Estimates for ideal, clean interfaces

I4/mcm Mo5Ge3(100) on Im-3m V(100) was studied in ML-predicted r²SCAN+rVV10, where its work of separation equals 3.7 J/m².
F-43m SiGe(110) on C2/m Al2O3(100) was studied in ML-predicted r²SCAN+rVV10, where its work of separation equals 0.31 J/m².